Calculated results with some random noise added

{"formula": "h-BN", "case": "one Mg atom in place of a host B atom and C occupying one N site side by side", "xc": "approximate HSE06", "E_B (neutral) [eV]": 0.93}
{"formula": "sapphire (Al2O3)", "case": "C occupying one Al site as a nearest neighbour of F substituting for O", "xc": "approximate HSE06", "remark": "C_Al–F_O can rearrange into a lower defect", "ε(+2/+1) above the valence band maximum [eV]": 4.64}
{"formula": "CaF2", "sg": "Fm-3m", "case": "Ni_Ca-V_Ca pair [-2], fluorite-type, unpaired electrons: 2", "xc": "approximate r2SCAN", "long-range migration barrier (in all three dimensions) [eV]": 1.89}
{"formula": "C", "sg": "Fd-3m", "case": "vacancy on the C site paired with a H interstitial", "xc": "approximate HSE06", "remark": "v_C–H_i(-3) may not be converged", "Fermi-level-dependent binding energy at the conduction band's bottom [eV]": 5.42}
{"formula": "CuAu-I ordered InGaAs2", "sg": "P-4m2", "case": "Zn-on-Ga substitution paired with Si substituting for Ga at nearest-neighbour distance, an ordered alloy", "xc": "approximate HSE06", "pair binding energy for a Fermi level at mid-gap [eV]": 0.28}
{"formula": "MgO", "sg": "Fm-3m", "case": "Ga occupying one Mg site in the first coordination shell of N substituting for O", "xc": "approximate HSE06", "position of the 0/-2 level above the VBM [eV]": 6.04}
{"formula": "ZnS", "sg": "F-43m", "case": "Zr_i(+2), zinc-blende", "xc": "approximate r2SCAN", "migration barrier (in all three dimensions) [eV]": 0.94}
{"formula": "wurtzite AlN", "sg": "P63mc", "case": "nearest-neighbour configuration of S occupying one N site and the S_N substitutional defect", "xc": "approximate HSE06", "binding energy of the complex formed via S_N(0) + S_N(0) + e⁻ → S_N–S_N(-1) [eV]": 0.4}
{"formula": "4H-SiC", "case": "Be_Si-Ga_Si complex", "xc": "approximate HSE06", "location of ε(-2/-3) above the valence band edge [eV]": 2.04}
{"formula": "Pt", "sg": "Fm-3m", "case": "Al_Pt–V_Pt complex, fcc", "xc": "approximate r2SCAN", "migration energy (in all three dimensions) [eV]": 0.62}
{"formula": "zinc-blende GaP", "case": "Si_Ga substitution next to the P vacancy", "xc": "approximate HSE06", "remark": "Si_Ga–v_P can rearrange into a lower defect; v_P(-3) can rearrange into a lower defect; v_P can rearrange into a lower defect; a lower state of v_P(-3) may be missing", "binding energy (Fermi level at the conduction band's bottom) [eV]": 0.82}
{"formula": "tetragonal SrTiO3", "case": "Mg_Ti substitutional defect with Mg substituting for Ti as its nearest neighbour", "xc": "approximate HSE06", "remark": "sensitive to the host's soft mode; the perfect host can distort, which the reference lacks", "pair binding energy for a Fermi level at the conduction band's bottom [eV]": -0.51}
{"formula": "rutile SnO2", "case": "nearest-neighbour configuration of a vacant Sn site and one F atom in place of a host O atom", "xc": "approximate HSE06", "remark": "F_O–v_Sn can rearrange into a lower defect; v_Sn(-4) may not be converged; v_Sn can rearrange into a lower defect", "binding energy at E_F = the conduction band's bottom [eV]": 2.82}
{"formula": "HfO2", "sg": "Pca21", "case": "Mg_Hf-Sr_Hf complex", "xc": "approximate HSE06", "remark": "the host may rearrange around Mg_Hf–Sr_Hf(-2)", "binding energy (positive if they attract) (Mg_Hf(-2) + Sr_Hf(0) → Mg_Hf–Sr_Hf(-2)) [eV]": 1.11}
{"formula": "InGaZnO4", "sg": "P2/m", "case": "Hf replacing an In atom paired with a vacancy on the O site, an ordered alloy", "xc": "approximate HSE06", "ε(+3/+1) above the valence band maximum [eV]": 2.18}
{"formula": "HfZrO4", "sg": "Pc", "case": "N in place of one O atom next to Ti in place of one Hf atom, an ordered alloy", "xc": "approximate HSE06", "complex binding energy for total charge -1 [eV]": 0.23}
{"formula": "InP", "sg": "F-43m", "case": "interstitial C atom [+2], zinc-blende", "xc": "approximate r2SCAN", "migration energy (in all three dimensions) [eV]": 1.26}
{"formula": "rhombohedral LaAlO3", "sg": "R-3c", "case": "single O vacancy adjacent to N occupying one O site", "xc": "approximate HSE06", "remark": "N_O–v_O(+6) may not be converged", "charge-conserving binding energy for N_O(+4) + v_O(+2) → N_O–v_O(+6) [eV]": -0.38}
{"formula": "bixbyite Y2O3", "case": "Ca on Y's site next to N on O's site", "xc": "approximate HSE06", "remark": "the host may rearrange around Ca_Y–N_O(+5); Ca_Y–N_O(+5) may not be converged; the host may rearrange around Ca_Y(+1)", "stabilization energy of the pair in Ca_Y(+1) + N_O(+4) → Ca_Y–N_O(+5) [eV]": 1.06}
{"formula": "wurtzite GaN", "sg": "P63mc", "case": "nearest-neighbor pair of Mn substituting for Ga and Be substituting for Ga", "xc": "approximate HSE06", "association energy for Be_Ga(-1) + Mn_Ga(+1) → Be_Ga–Mn_Ga(0) [eV]": 0.35}
{"formula": "diamond cubic Si", "sg": "Fd-3m", "case": "Ga on the Si sublattice adjacent to Ga at a site normally held by Si", "xc": "approximate HSE06", "(-1/-2) level measured from the valence band maximum [eV]": 1.15}
{"formula": "hafnon, HfSiO4", "case": "B on Si's site next to La on Hf's site", "xc": "approximate HSE06", "-1/-2 thermodynamic level below the CBM [eV]": 5.08}
{"formula": "m-ZrO2", "case": "single F atom replacing O directly beside an empty O lattice site", "xc": "approximate HSE06", "reaction energy gain for F_O(+1) + v_O(0) → F_O–v_O(+1) [eV]": -0.14}
{"formula": "β-Ga2O3", "sg": "C2/m", "case": "zinc at a gallium site next to zinc in place of one gallium atom", "xc": "approximate HSE06", "energy lowering upon pairing, Zn_Ga(-1) + Zn_Ga(0) → Zn_Ga–Zn_Ga(-1) [eV]": 0.68}